{"formula": "junction between ZnCdSe (56.25% Zn) and InP grown on Zn0.625Cd0.375Se(001)", "xc": "ML-HSE06 + spin-orbit coupling", "predicted second layer's gap [eV]": 1.40}
{"formula": "CdSe/In0.625Al0.375As0.5Sb0.5 on GaSb(001)", "xc": "ML-HSE06 + spin-orbit coupling", "predicted second layer's gap [eV]": 0.79}
{"formula": "junction between AlGaSb (62.5% Al) and CdSTe (12.5% Te) grown on InP(001)", "xc": "ML-HSE06 + spin-orbit coupling", "predicted second layer's gap [eV]": 1.63}
{"formula": "junction between InGaAs (37.5% In) and InAs grown on InP(001)", "xc": "ML-HSE06 + spin-orbit coupling", "predicted second layer's gap [eV]": 0.335}
{"formula": "In0.5625Al0.4375As/In0.75Al0.25As on In0.875Al0.125As(001)", "xc": "ML-HSE06 + spin-orbit coupling", "predicted second layer's gap [eV]": 0.78}
{"formula": "Cd0.3125Mg0.6875Te/MgTe on InSb(110)", "xc": "ML-HSE06 + spin-orbit coupling", "predicted second layer's gap [eV]": 2.91}
{"formula": "junction between SiGe (28.125% Ge) and SiGe (43.75% Ge) grown on Si0.40625Ge0.59375(001)", "xc": "ML-HSE06 + spin-orbit coupling", "predicted second layer's gap [eV]": 0.90}
{"formula": "junction between In0.125Al0.875As0.3125P0.6875 and In0.1875Ga0.8125As0.8125P0.1875 grown on GaAs(001)", "xc": "ML-HSE06 + spin-orbit coupling", "predicted second layer's gap [eV]": 1.24}
{"formula": "junction between InGaAs (6.25% In) and AlGaAs (37.5% Al) grown on Al0.8125Ga0.1875As(001)", "xc": "ML-HSE06 + spin-orbit coupling", "predicted second layer's gap [eV]": 1.80}
{"formula": "In0.3125Ga0.6875As0.5625P0.4375/In0.25Ga0.75As0.25Sb0.75 on GaAs(001)", "xc": "ML-HSE06 + spin-orbit coupling", "predicted second layer's gap [eV]": 0.386}
{"formula": "junction between InAs and InPSb (31.25% Sb) grown on InP(001)", "xc": "ML-HSE06 + spin-orbit coupling", "predicted second layer's gap [eV]": 0.576}
{"formula": "junction between HgMgSe (25% Hg) and Al0.5Ga0.5As0.375Sb0.625 grown on InAs(001)", "xc": "ML-HSE06 + spin-orbit coupling", "predicted second layer's gap [eV]": 1.08}
{"formula": "junction between In0.125Ga0.875As0.6875Sb0.3125 and Al0.625Ga0.375As0.4375P0.5625 grown on GaAs(001)", "xc": "ML-HSE06 + spin-orbit coupling", "predicted second layer's gap [eV]": 1.87}
{"formula": "junction between MgS and Al0.875Ga0.125P0.5625Sb0.4375 grown on ZnSe(001)", "xc": "ML-HSE06 + spin-orbit coupling", "predicted second layer's gap [eV]": 1.34}
{"formula": "junction between InP and Hg0.0625Zn0.125Cd0.8125Se grown on AlAs0.0625Sb0.9375(001)", "xc": "ML-HSE06 + spin-orbit coupling", "predicted second layer's gap [eV]": 1.21}
{"formula": "junction between InGaAs (50% In) and Al0.5Ga0.5As0.125Sb0.875 grown on GaAs0.4375Sb0.5625(001)", "xc": "ML-HSE06 + spin-orbit coupling", "predicted second layer's gap [eV]": 1.10}
{"formula": "junction between InAlP (37.5% In) and GaAsP (12.5% P) grown on GaAs(001)", "xc": "ML-HSE06 + spin-orbit coupling", "predicted second layer's gap [eV]": 1.41}
{"formula": "junction between CdSe and CdMgTe (75% Cd) grown on CdTe(001)", "xc": "ML-HSE06 + spin-orbit coupling", "predicted second layer's gap [eV]": 1.65}
{"formula": "junction between Ge and InAsP (37.5% P) grown on GaAs(001)", "xc": "ML-HSE06 + spin-orbit coupling", "predicted second layer's gap [eV]": 0.75}
{"formula": "junction between In0.125Ga0.875As0.25Sb0.75 and InAlAs (31.25% In) grown on In0.25Al0.75As(001)", "xc": "ML-HSE06 + spin-orbit coupling", "predicted second layer's gap [eV]": 1.90}
{"formula": "junction between GaAsP (43.75% P) and AlGaAs (43.75% Al) grown on GaAs(001)", "xc": "ML-HSE06 + spin-orbit coupling", "predicted second layer's gap [eV]": 1.91}
{"formula": "junction between In0.5625Ga0.4375As0.875P0.125 and InAlSb (6.25% In) grown on GaSb(110)", "xc": "ML-HSE06 + spin-orbit coupling", "predicted second layer's gap [eV]": 1.33}
{"formula": "junction between AlGaAs (37.5% Al) and Al0.375Ga0.625As0.875Sb0.125 grown on GaAs(001)", "xc": "ML-HSE06 + spin-orbit coupling", "predicted second layer's gap [eV]": 1.57}
{"formula": "junction between AlGaAs (6.25% Al) and InGaP (50% In) grown on Ge(110)", "xc": "ML-HSE06 + spin-orbit coupling", "predicted second layer's gap [eV]": 1.95}
{"formula": "junction between InAlP (87.5% In) and In0.25Al0.75As0.8125Sb0.1875 grown on GaSb(110)", "xc": "ML-HSE06 + spin-orbit coupling", "predicted second layer's gap [eV]": 1.00}
{"formula": "junction between In0.125Ga0.875As0.1875Sb0.8125 and InGaP (75% In) grown on InP(001)", "xc": "ML-HSE06 + spin-orbit coupling", "predicted second layer's gap [eV]": 1.35}
{"formula": "In0.1875Al0.375Ga0.4375P/AlAs0.3125P0.6875 on GaP(001)", "xc": "ML-HSE06 + spin-orbit coupling", "predicted second layer's gap [eV]": 1.93}
{"formula": "junction between Al0.25Ga0.75As0.875Sb0.125 and InGaAs (6.25% In) grown on GaAs(001)", "xc": "ML-HSE06 + spin-orbit coupling", "predicted second layer's gap [eV]": 1.18}
{"formula": "junction between In0.1875Al0.0625Ga0.75As0.4375P0.5625 and AlGaAs (43.75% Al) grown on GaAs0.5625P0.4375(001)", "xc": "ML-HSE06 + spin-orbit coupling", "predicted second layer's gap [eV]": 1.82}
{"formula": "junction between InAs and In0.75Al0.25As0.4375P0.5625 grown on InAs(001)", "xc": "ML-HSE06 + spin-orbit coupling", "predicted second layer's gap [eV]": 1.00}
{"formula": "CdSe/GaSb on GaSb(001)", "xc": "ML-HSE06 + spin-orbit coupling", "predicted second layer's gap [eV]": 0.599}
{"formula": "InAs0.875Sb0.125/InP on InP(001)", "xc": "ML-HSE06 + spin-orbit coupling", "predicted second layer's gap [eV]": 1.39}